{"compound": "tetragonal Ca2FeSnO6", "space_group": "P4/mmm, #123", "method": "ML-r²SCAN+U", "imaginary part of the interband dielectric function at 2 eV": 1.50}
{"compound": "Hf2ZrCu4Ge4", "space_group": "Immm", "method": "ML-DFT-r2SCAN", "imaginary part of the interband dielectric function at 2 eV": 19.7}
{"compound": "orthorhombic Sc3IrAl5", "space_group": "Amm2, #38", "method": "ML-DFT-r2SCAN", "imaginary part of the interband dielectric function at 2 eV": 21.5}
{"compound": "tetragonal SrFeZnGe2", "space_group": "I-4m2, #119", "method": "ML-DFT-r2SCAN", "imaginary part of the interband dielectric function at 2 eV": 17.1}
{"compound": "monoclinic Al2Au3Ga2", "space_group": "C2/m, #12", "method": "ML-DFT-r2SCAN", "imaginary part of the interband dielectric function at 2 eV": 21.6}
{"compound": "tetragonal V4Mo3In", "space_group": "P4/mmm, #123", "method": "ML-DFT-r2SCAN", "imaginary part of the interband dielectric function at 2 eV": 29.3}
{"compound": "hexagonal La3Mg3Ag2Zn", "space_group": "P-62m, #189", "method": "ML-DFT-r2SCAN", "imaginary part of the interband dielectric function at 2 eV": 17.4}
{"compound": "tetragonal Sr2Pd7ZnAs3", "space_group": "I-4m2, #119", "method": "ML-DFT-r2SCAN", "imaginary part of the interband dielectric function at 2 eV": 15.7}
{"compound": "tetragonal Y2Ni3MgSn4", "space_group": "P-4m2, #115", "method": "ML-DFT-r2SCAN", "imaginary part of the interband dielectric function at 2 eV": 15.6}
{"compound": "Ba8InGa7Bi8", "space_group": "Pnma", "method": "ML-r²SCAN+rVV10", "imaginary part of the interband dielectric function at 2 eV": 17.4}
{"compound": "trigonal Ag2CuGeS4", "space_group": "P3m1, #156", "method": "ML-r²SCAN+rVV10", "imaginary part of the interband dielectric function at 2 eV": 1.88}
{"compound": "Sc3SnGe2", "space_group": "Pnma", "method": "ML-DFT-r2SCAN", "imaginary part of the interband dielectric function at 2 eV": 19.1}
{"compound": "cubic MnCo4Ge", "space_group": "F-43m, #216", "method": "ML-DFT-r2SCAN", "imaginary part of the interband dielectric function at 2 eV": 23.3}
{"compound": "tetragonal TaZnSc2", "space_group": "P4/mmm, #123", "method": "ML-DFT-r2SCAN", "imaginary part of the interband dielectric function at 2 eV": 17.9}
{"compound": "TaMgSi", "space_group": "I4/mmm", "method": "ML-DFT-r2SCAN", "imaginary part of the interband dielectric function at 2 eV": 17.0}
{"compound": "trigonal CaPt6B4", "space_group": "P-3m1, #164", "method": "ML-DFT-r2SCAN", "imaginary part of the interband dielectric function at 2 eV": 14.0}